Values estimated by a neural network for known or invented materials (not simulated directly)

Calculations on Rb3Se2S (P-62m) with ML-r2SCAN meta-GGA yield an effective mass of a hole (m*h) of 2.8 m0. With ML-r2SCAN+rVV10, we obtain for Tb7Na7Sb2TeSe16 (C2) an elastic shear modulus of 29 GPa. Calculations on melt-quenched amorphous W0.55Hf0.45O2.55 with ML-r2SCAN+rVV10 (remark: a learned potential made the glass) yield a ΔE_form of -2.8 eV atom⁻¹. With ML-r2SCAN meta-GGA, we obtain for PdCa4O6(01-12) surface (R-3c) (from the bulk band edges) a valence band maximum below the vacuum level of 2.9 eV. Calculations on LaY2O4HSe (R-3m) with ML-G0W0 with spin-orbit coupling yield an estimated E_gap of 3.8 eV. With ML-r2SCAN meta-GGA, we obtain for Cs2OSeCl4 (Cmcm) a low-frequency dielectric constant of 7. Calculations on melt-quenched amorphous As21Mg27S29Te23 with ML-r2SCAN+D3 (remark: a learned potential made the glass) yield an estimated band gap excluding tail states of 1.8 eV. With ML-r2SCAN+rVV10, we obtain for Hg2Cd2V3Ra3Se10O3 (P1) a bulk elastic modulus of 33 GPa. Calculations on Y_Sr in Nb4Sr5O15 (P-3m1) with ML-DD-RSH-CAM (remark: further charges may be stable) yield a transition level ε(0/+) measured from the VBM of 4.8 eV. With ML-r2SCAN+rVV10, we obtain for Zn3K2GeP4 (Cm) an estimated E_gap of 0.0 eV. With ML-r2SCAN meta-GGA, we obtain for LiFrPa2S6 (R3) an electron effective mass of 13 m0. With ML-r2SCAN meta-GGA, we obtain for a dilute Cr dopant in fcc aluminum a heat of solution with respect to the pure elemental solute of -0.4 eV.